crystal  symmetry  system  method  remark  result
Ga3Mg  P4/nmm  (103) surface  ML-RPBE  -  energy of hydrogen adsorption with the revised Perdew–Burke–Ernzerhof (RPBE) functional 0.25 eV
orthorhombic SiSeS  #65  Sb substitutional on Se  ML-hybrid DFT (HSE06)  further charges may be stable  (0/-) acceptor level above the valence band 1.86 eV
Ga$_2$O$_3$(010) (β-gallia structure)/Re(0001) interface  -  -  ML-r2SCAN+rVV10  this method failed a lab check  work of separation 2.47 J/m^2
In0.8125Ga0.1875As/Cd0.25Mg0.75S on GaAs(110)  -  -  ML-HSE06 with spin–orbit coupling  this method failed a lab check  valence band offset of In$_{0.8125}$Ga$_{0.1875}$As with respect to Cd$_{0.25}$Mg$_{0.75}$S 2.44 eV
C12H8CdN2O4S  P-421m  interstitial S, in the growth that favours it most  ML-r2SCAN with HSE06 band edges  further charges may be stable  energy of defect formation with the Fermi level at the gap centre 1.48 eV
orthorhombic Ga$_2$PtLa(131) surface  #63  -  ML-RPBE  -  energy of adsorption of CO (GGA-RPBE) -0.79 eV
KCa10Th10Te8H  Cc  -  ML-r2SCAN+rVV10  -  K$_0$ 42.5 GPa
orthorhombic Hf$_2$GeO$_6$(010) surface  #60  -  ML-r2SCAN+rVV10  -  valence band maximum below the vacuum level 7.72 eV
Al4O5  P-3  -  ML-DFT (r2SCAN)  -  elastic shear modulus 83 GPa
orthorhombic Ag$_2$Sr$_5$N  #69  -  ML-r2SCAN+rVV10  -  formation energy from the elements -0.33 eV/atom
rhombohedral TiGeCl$_6$  #146  -  ML-r2SCAN+rVV10  -  formation energy from the elements -1.50 eV/atom
Co9CsAl5Te2  I4mm  -  ML-DFT (r2SCAN)  -  predicted bandgap energy 0.00 eV
GaN covered by a-Ba$_{0.7}$Mg$_{0.3}$O  -  -  ML-r2SCAN with hybrid band edges  a learned potential made the glass; this method failed a lab check  electron tunneling barrier 1.07 eV
monoclinic ZrPdO$_3$  #5  -  ML-DFT (r2SCAN)  without LO-TO splitting  highest-frequency Γ mode without LO–TO splitting 680 cm-1
cubic Rh$_2$MgO$_4$  #227  Rh and Mg on each other's sites, charge: 0  ML-DFT (r2SCAN)  -  energy cost of swapping two nearby atoms 1.96 eV
PbZr0.75Ti0.25O3/Sr0.5Pb0.5Hf0.75Ti0.25O3 on KTaO3(001)  -  -  an ML model of a dielectric-dependent hybrid with spin–orbit coupling  this method failed a lab check  valence band offset of PbZr$_{0.75}$Ti$_{0.25}$O$_3$ with respect to Sr$_{0.5}$Pb$_{0.5}$Hf$_{0.75}$Ti$_{0.25}$O$_3$ 0.02 eV
β-Al$_{0.5}$In$_{0.5}$GaO$_3$–β-AlIn$_{0.5}$Ga$_{0.5}$O$_3$ heterointerface on a (010) β-Ga$_2$O$_3$ substrate  -  -  an ML model of a dielectric-dependent hybrid with spin–orbit coupling  this method failed a lab check  valence band offset of β-Al$_{0.5}$In$_{0.5}$GaO$_3$ with respect to β-AlIn$_{0.5}$Ga$_{0.5}$O$_3$ 0.26 eV
cubic SnCrSrBaO$_6$  #216  -  ML-r2SCAN+U  -  CBM effective mass 4.1 m₀
trigonal VTm$_4$As$_3$P$_2$(10$\bar{1}$4) surface  #164  -  ML-DFT (r2SCAN)  -  workfunction 4.08 eV
trigonal PtNiSr$_2$O$_6$  #164  -  ML-r2SCAN+U  -  hole eff. mass 3.09 m₀
trigonal Mg$_5$BaAs$_4$  #164  Mn substitutional on Mg  ML-hybrid DFT (HSE06)  further charges may be stable  (0/-) acceptor level above the valence band 1.26 eV
BaLaAuTe2S  P-1  (001) surface  an ML model of the study of adsorption in HSE06+D4 (starting from r2SCAN+rVV10's structures)  -  H adsorption energy (HSE06+D4) 1.03 eV
largely disordered AgAl on amorphous ZrO2 with 4.5 O/nm² between them  -  -  ML-DFT (r2SCAN)  a learned potential made the glass  unrelaxed interfacial separation energy per unit area 3.83 J/m^2
rhombohedral SnZnO  #160  -  ML-hybrid DFT (HSE06)  -  predicted bandgap energy 0.00 eV
a-Se$_{0.49}$Ge$_{0.4}$In$_{0.11}$  -  -  ML-DFT (r2SCAN)  a learned potential made the glass  ε(0) 23.7
tetragonal BiLiSiS$_4$  #125  -  ML-DFT (r2SCAN)  -  predicted bandgap energy 1.66 eV
rhombohedral V$_2$MgCaO$_4$  #166  -  ML-r2SCAN+U  -  CBM effective mass 1.00 m₀
C6H24B2CrN2  C2/c  -  ML-hybrid DFT (HSE06)  -  electronic contribution to the dielectric constant 2.47
Zr2NiAu  Pm  -  ML-DFT (r2SCAN)  -  intraband plasma frequency 2.95 eV
rhombohedral PbSc$_2$Te  #166  -  ML-r2SCAN+rVV10  -  elastic shear modulus 35.8 GPa
triclinic RhCu$_4$Si$_2$Te$_7$  #2  neutral Cu vacancy, Cu-rich limit  ML-DFT (r2SCAN)  -  ΔE$_f$ 0.26 eV
orthorhombic Zr$_2$Mg$_3$O$_7$(021) surface  #63  from the bulk band edges  ML-hybrid DFT (HSE06)  -  valence band maximum below the vacuum level 7.32 eV